Compound  Space group  System  Method  Remark  Formation energy with Fermi level in mid gap [eV]
Sc2ZnS4 thiospinel  -  lithium-on-zinc substitution (Li_Zn), growth conditions giving the lowest defect formation energy  ML-r²SCAN with HSE06 band edges  further charges may be stable  0.33
Ti3Sr2O8  C2/m  interstitial hydrogen atom (H_i), growth conditions giving the lowest defect formation energy  ML-r²SCAN with HSE06 band edges  further charges may be stable  -0.14
platinum diphosphide  Pa-3  nitrogen-on-phosphorus substitution (N_P), growth conditions giving the lowest defect formation energy  ML-r²SCAN with HSE06 band edges  further charges may be stable  2.40
BeCdSi2P4  I-4  Y on Cd's site, in the growth that favours it most  ML-r²SCAN with HSE06 band edges  further charges may be stable  2.05